These calculated values have been blurred a little, so none is exact

We ran approximate hybrid DFT (HSE06) on the (Ta_Hf–La_Zr) defect complex in HfZrO4 (hafnium zirconate) (Pc) (ordered alloy) and found that its transition level below conduction band (+1/0) is 4.96 eV.
When a Si_Hf center in zircon-type hafnium(IV) silicate is calculated with approximate hybrid DFT (HSE06), the transition level below conduction band (-1/-2) is 1.54 eV.
We ran approximate hybrid DFT (HSE06) on a v_Cu center in Cu2O (red copper oxide) (Pn-3m) (remark: the host may rearrange around v_Cu(0)) and found that its transition level below conduction band (0/-1) is 1.38 eV.
We ran approximate hybrid DFT (HSE06) on the (F_i–Sn_Hf) defect complex in monoclinic hafnium(IV) oxide (remark: Sn_Hf–F_i can rearrange into a lower defect) and found that its transition level below conduction band (0/-1) is 3.91 eV.
When the (v_Ga–Sn_Ga) defect complex in zinc-blende gallium monoarsenide (F-43m) is calculated with approximate hybrid DFT (HSE06) (remark: Sn_Ga–v_Ga can rearrange into a lower defect), the transition level below conduction band (-1/-2) is 1.03 eV.
We ran approximate hybrid DFT (HSE06) on the (In_Cd–In_Cd) defect complex in zinc-blende cadmium(II) telluride (F-43m) and found that its transition level below conduction band (+2/0) is -0.26 eV.
When the (H_i–Ti_Si) defect complex in beta-trisilicon tetranitride (P63/m) is calculated with approximate hybrid DFT (HSE06), the transition level below conduction band (+1/0) is 2.81 eV.
We ran approximate hybrid DFT (HSE06) on a Ga_Si center in quartz (silicon(IV) oxide) (P3221) and found that its transition level below conduction band (+1/0) is 7.78 eV.
When the (Si_Al–N_O) defect complex in corundum (aluminum(III) oxide) is calculated with approximate hybrid DFT (HSE06), the transition level below conduction band (+3/+2) is 7.6 eV.
When the (v_O–N_O) defect complex in β-gallium sesquioxide (C2/m) is calculated with approximate hybrid DFT (HSE06), the transition level below conduction band (+1/-1) is 0.62 eV.
We ran approximate hybrid DFT (HSE06) on the (v_O–v_O) defect complex in alpha-beryllium monoxide (remark: v_O–v_O(-4) may not be converged) and found that its transition level below conduction band (-2/-4) is 1.22 eV.